# Estimates from a network trained on simulations for real and hypothetical materials (not first-principles results)

Task: estimate the ML-r²SCAN+U+rVV10 result for a (111) slab of zinc molybdenum oxide (ZnMoO4) (No. 2).
Answer: ionization energy 7.52 eV